Machine-learning estimates, not calculations

crystal  space group  case  method  remark  result
hexagonal La2O3  P-3m1  C–C complex (CLa–CLa)  ML-HSE06  shallow levels aren't counted  transition level above valence band (-6/-8) 5.03 eV
bixbyite In2O3  Ia-3  As on In's site next to Be on In's site  ML-HSE06  shallow levels aren't counted  transition level above valence band (+2/+1) 0.66 eV
corundum (Al2O3)  -  Ag–Ge complex (AgAl–GeAl)  ML-estimated HSE06  shallow levels aren't counted  transition level above valence band (-1/-3) 6.41 eV
α-quartz SiO2  -  Re–Li complex (Re_Si–Li_i)  ML-predicted HSE06  shallow levels aren't counted  transition level above valence band (-1/-2) 7.59 eV
cubic CaF2  -  Ca vacancy defect next to an interstitial vanadium atom  ML-estimated HSE06  shallow levels aren't counted  transition level above valence band (+1/0) 1.34 eV
3C-SiC  -  Be–F complex (Be_Si–F_i)  surrogate HSE06  shallow levels aren't counted  transition level above valence band (+1/0) 0.25 eV
cubic Y2O3  -  Ga–N complex (GaO–NO)  ML-predicted HSE06  shallow levels aren't counted  transition level above valence band (+4/+2) 2.06 eV
ordered Hf0.5Zr0.5O2  Pc  Ag–Sr complex (AgHf–SrHf), ordered alloy  estimated HSE06  shallow levels aren't counted  transition level above valence band (+1/0) 0.58 eV
ferroelectric orthorhombic HfO2  -  Mo–W complex (MoHf–WHf)  ML-HSE06  shallow levels aren't counted  transition level above valence band (-5/-6) 5.59 eV
C  Fd-3m  Mg–Li complex (Mg_C–Li_i)  surrogate HSE06  shallow levels aren't counted  transition level above valence band (0/-1) 2.11 eV
BN  F-43m  W on B's site next to interstitial Be  surrogate HSE06  shallow levels aren't counted  transition level above valence band (+5/+4) 0.7 eV
zincblende ZnTe  -  Lu–Nb complex (LuZn–NbZn)  surrogate HSE06  shallow levels aren't counted  transition level above valence band (+1/0) 1.51 eV